# Neural-network predictions (not first-principles results)

CuNiO2 (C2/m), (100) surface; ML-r2SCAN+U; valence band maximum below the vacuum level: 5.3 eV
(10-12)-oriented CaSc2O4 surface (P3); ML-r2SCAN+U+rVV10; valence band maximum below the vacuum level: 5.3 eV
(010)-oriented Cd4Te3Se surface (Pmn21); ML-r2SCAN+rVV10; valence band maximum below the vacuum level: 5.6 eV
(311)-oriented Cu3(BO3)2 surface (C2/m); ML-r2SCAN+U+rVV10; valence band maximum below the vacuum level: 6.3 eV